Estimates, from a fitted model

Each compound, then its ML-estimated elastic constant C12 [GPa]
sulfur monoxide | 6.0
La$_3$Yb$_2$Ir$_2$ | 37.2
K$_4$HoTe$_2$Br$_{15}$ | 9.9
Er4Ge4RuCl2O15 | 78
CuClF | 27.4
Nb$_{0.18}$Mo$_{0.82}$ | 158
KBaF3 | 22.8
Cs$_{0.49}$K$_{0.51}$O$_{1.87}$ | 20.9
Si$_{0.9}$Pt$_{0.1}$ | 80